Estimates, from a fitted model

Table. ML-estimated band-gap energy [electronvolts].
YTlTe2 | 1.0
Lu0.82Tb0.18VO4 | 3.7
La2BrGeN3 | 2.6
Ag2CuSbS3 | 1.7
Lu0.2Sb0.8I | 1.3
Ba0.2Ca0.8S | 4.1
Be3As2 | 1.3
Cs2MnSnS4 (No. 70) | 2.4
Ba2YAlS5 | 3.5
FeBr2.8N0.2 | 1.9
Sm0.08Fe0.92PO4 | 2.7
Cs0.63Cd0.37Fe2Se3 | 0.76
Sn2Bi0.6Sb0.4S2I3 (No. 63) | 1.4
Rb3Sm(VO4)2 | 3.6
HoFSe | 2.9
LaNdYTm3S9 | 2.1
Na2ZnSnS4 | 2.6
KNdGeS4 | 3.2
Rb0.03Cs0.97SnI2Br | 1.4
Li2CdSn3Te8 | 0.8
Bi2O9Pb3Te | 2.5
Dy0.26VBi0.74O4 | 2.6
SiZn2 | 0.9
Rb2Ta4O11 | 3.9
BI2.7O0.3 | 3.1
BaSe0.93S0.07 | 3.4
GaAs0.06P0.94 | 2.2
C0.2Ge0.8 | 1.0
Li0.2K0.8AsSe2 | 1.8
Li0.05Ag0.95BiS2 | 0.9
Ba5Bi6Se14 (No. 11) | 0.75
NaAlSiS4 | 4.2